At the ML-r²SCAN level, Si2PdCu (Fm-3m) shows a R_min at the reflectivity dip of 51.5 %.

At the ML-r²SCAN level, Ga2SrSi (Cmcm) shows a R_min at the reflectivity dip of 50.6 %.

According to ML-r²SCAN, Y4LuMg6Al27ZnPt (P4/mmm) has a R_min at the reflectivity dip of 66.1 %.

At the ML-r²SCAN level, Sc4Ca2As3O2 (I4/mmm) shows a R_min at the reflectivity dip of 17.2 %.